Estimates, from a fitted model

Columns: ML-estimated formation enthalpy [eV/atom]; ML-estimated highest phonon frequency [meV]
SiH$_{4}$Se$_{2}$O$_{10}$ (Fddd) is -1.3 291
Sc3Hf6N11 is -1.9 91.3
Ag2TeO4 is -0.75 90.6
indium(III) chloride is -1.4 38.3
Cr$_{4}$Si is -0.21 50.3
La$_{3}$O$_{4}$ is -3.7 50.5
Ba$_{3}$MgBi$_{2}$SO$_{10}$ is -2.4 118
Fe$_{0.87}$Sc$_{1.13}$ is -0.18 36.7
Li0.8Mg5.2 (P63/mmc) is -0.04 39.9
MgH$_{4}$(FO)$_{2}$ is -2.0 404
Ga3Ge is -0.06 28.4
Be$_{5}$O is -0.73 99.6
YNi$_{3}$Be$_{9}$ is -0.33 87.4
NdTaV$_{2}$O$_{9}$ (Pbcm) is -2.9 122
AlSi (P213) is -0.02 50.7
Zn2MnO4 is -1.9 81.6
Zr$_{2}$MnFe is -0.21 32.0
Dy$_{2}$Ti$_{2}$Mo$_{2}$O$_{11}$ is -3.0 101
CsGa$_{2}$F$_{7}$ is -3.0 81.4
Eu$_{7}$Ge$_{16}$ is -0.59 27.5
AgYF$_{4}$ is -3.3 53.6
Al2SnS5 is -1.0 57.8
OsSn$_{3}$ is -0.06 25.8
Ti$_{0.56}$Zr$_{0.44}$Te$_{2}$ is -0.9 32.1
K$_{3}$N$_{3}$W is -0.54 120
EuAg$_{0.95}$TeF$_{0.9}$Cl$_{0.1}$ is -2.1 29.1
Fe$_{2}$Se$_{0.4}$S$_{2.6}$O$_{19.75}$H$_{15.5}$ is -1.2 415
Tm$_{4}$HgSeS$_{6}$ is -1.9 42.5
HfSeO$_{5}$ (C2/c) is -2.1 125
YbHO is -2.2 154
MgNi3PSe9 is -0.41 53.6
ErGaO$_{3}$ is -3.1 86.0